Rough figures, taken from calculations and perturbed at random.

For boron sitting on gallium or indium sites where the In₀.₅Ga₀.₅P layer meets the underlying GaAs(001) (0.78×10¹⁴ per cm²), the segregation energy from bulk GaAs expected from approximate r2SCAN meta-GGA is about -0.1 eV.
If approximate r2SCAN meta-GGA is used for boron sitting on aluminum or indium sites where the In₀.₅Al₀.₅As layer meets the underlying InP(001) (0.72×10¹⁴ per cm²), the resulting segregation energy from bulk In₀.₅Al₀.₅As is -0.3 eV.
Entry for P in place of Ge or Si at the interface of Si0.5Ge0.5 on Si(001) (1.69×10¹⁴ per cm²) (remark: the alloy is an ordered stand-in): approximate HSE06 hybrid DFT interfacial segregation energy (Si bulk reference) = 0.02 eV.
Here the segregation energy from bulk Si₀.₅Ge₀.₅ for an interstitial oxygen impurity at the film-substrate interface of Si₀.₅Ge₀.₅ on Ge(001) (1.55×10¹⁴ per cm²) (remark: the alloy is an ordered stand-in) is given by approximate r2SCAN meta-GGA as 0.01 eV.
